crystal; space group; theory; phonon contribution to the Helmholtz free energy (T = 298 K) [meV atom⁻¹]
Zn4In6Se13; I-43m; ML-r2SCAN; -41
Cr4HgAuSe8; F-43m, #216; ML-r2SCAN; -29
InAl7Y10O27; P21/c, #14; ML-r2SCAN; 49
WMoAgAlO8; Pna21, #33; ML-r2SCAN; 41